In place of calculations or measurements, all entries below give a machine-learned model's estimate of what the named method would yield. Some random noise has been added.

Our ML-r2SCAN estimate of the solute segregation energy (energy with the dopant at its preferred interface site less that with it in the semiconductor) for one antimony atom in place of a host Ge atom at the junction of ZrGe and Ge(001) (remark: an idealized interface) is about -1.09 eV.
ML-r2SCAN puts the interface segregation energy (lowest-energy interface site minus semiconductor bulk site) for the O_i defect at an interface site in the LaOs<sub>2</sub>/Si(111) stack (remark: an idealized interface) at -2.3 eV.
ML-r2SCAN puts the dopant segregation energy (best interface site relative to the semiconductor interior, negative if the interface is preferred) for magnesium substituting for Si in the interfacial region of Hf/Si(110) (remark: an idealized interface) at -2.8 eV.
For the solute segregation energy (energy with the dopant at its preferred interface site less that with it in the semiconductor) of one selenium atom in place of a host Si atom at the buried interface of Nb<sub>2</sub>O<sub>5</sub>-covered Si(001) (remark: an idealized interface; a learned potential made the glass), ML-r2SCAN yields -1.91 eV.
With exchange and correlation described by ML-r2SCAN, the interface segregation energy (lowest-energy interface site minus semiconductor bulk site) for an extra platinum atom between lattice sites at the plane of contact between Rh (fcc) and Ge(001) (remark: an idealized interface) is -1.77 eV.
The table lists the ML-r2SCAN segregation energy for bismuth at a site normally held by Si at an interface site in the TiAl<sub>2</sub>/Si(110) stack (remark: an idealized interface) as -1.35 eV.
The dopant segregation energy (positive if the dopant prefers the semiconductor interior to every interface site) that ML-r2SCAN assigns to an interface between Mg (hcp) and Si(110) containing bismuth on a host lattice site (remark: an idealized interface) is -1.8 eV.
Based on ML-r2SCAN, the energy of segregation (dopant at the optimal interface site minus dopant in the semiconductor) for a single hydrogen interstitial at the Mg/Si(110) interface (remark: an idealized interface) is estimated at -1.3 eV.
Applied to a substitutional boron atom at the interface of Ge(001) with an overlayer of Sb (remark: an idealized interface), ML-r2SCAN gives the segregation energy (minimum dopant energy over interface sites minus its energy within the semiconductor) as about -0.86 eV.
Next is the In/Si(111) interface with an extra sodium atom between lattice sites (remark: an idealized interface), where ML-r2SCAN puts the interfacial dopant segregation energy at -1.57 eV.
For reference, the ML-r2SCAN segregation energy (energy change on moving the dopant from inside the semiconductor to its most stable interface site) for a single cobalt interstitial at the Ca<sub>5</sub>Ge<sub>3</sub> (relaxed from COD 1525750)/Si(110) interface (remark: an idealized interface) is -2.0 eV.
Modelling the tungsten interstitial at the junction of NbIr (relaxed from COD 2310164) and Si(001) (remark: an idealized interface) with ML-r2SCAN, one finds that the bulk-to-interface segregation energy is -2.09 eV.
System: an extra gold atom between lattice sites at the plane of contact between Lu and Si(001) (remark: an idealized interface); functional: ML-r2SCAN; segregation energy (negative when the best interface site is more stable than a site inside the semiconductor): -3.32 eV.
Note on oxygen at an interstitial site placed at the W-on-Ge(001) interface (remark: an idealized interface): segregation energy per dopant atom with ML-r2SCAN is -0.43 eV.
[ML-r2SCAN] The segregation energy (final minus initial energy as the dopant leaves the semiconductor interior for the best interface site) for one niobium atom in an interstitial position located at the Ge(001)/Ru (hcp) boundary (remark: an idealized interface) is -2.37 eV.
In the ML-r2SCAN description of the Sc (hcp)/SiGe(110) heterointerface hosting substitutional phosphorus on the Si site (remark: an idealized interface), the segregation energy (final minus initial energy as the dopant leaves the semiconductor interior for the best interface site) is -1.7 eV.
